Estimated by a model fitted to DFT

When the Ba_Ge–Vac_O center in rutile germanium dioxide (P42/mnm) is calculated with ML-predicted HSE06, the Eb (neutral pair from neutral constituents, energy cost of separating the pair) is 5.71 eV. When Al on Hf's site next to interstitial F in HfZrO4 (Pc) (an ordered alloy) is calculated with ML-HSE06, the Eb (Al_Hf (q = 0) + F_i (q = 0) → (Al_Hf–F_i) (q = 0), energy cost of separating the pair) is 1.48 eV. When the Cr_i–Na_i center in wurtzite gallium nitride (P63mc) is calculated with ML-HSE06, the Eb (EF at the CBM, energy cost of separating the pair) is 0.37 eV. When Sb_i migration in tetragonal tin monoxide (P4/nmm) (charge state +5) is calculated with ML-predicted HSE06, the migration barrier is 1.59 eV. We ran ML-predicted HSE06 on the Ag_Si–Au_Si center in diamond cubic silicon (remark: shallow levels aren't counted) and found that its (0/+) level relative to the valence band maximum is 0.09 eV. We ran estimated HSE06 on the Li_Hf–Sn_Hf center in monoclinic hafnium oxide (remark: shallow levels aren't counted) and found that its (3-/-) level relative to the valence band maximum is 1.8 eV. We ran ML-predicted HSE06 on O on C's site next to Sc on Si's site in 4H-SiC (P63mc) and found that its Eb (EF at the CBM, energy cost of separating the pair) is 1.57 eV. When the Y_Ga–Ga_i center in β-gallium oxide (C2/m) is calculated with ML-estimated HSE06 (remark: shallow levels aren't counted), the (+/3+) level relative to the valence band maximum is 3.61 eV.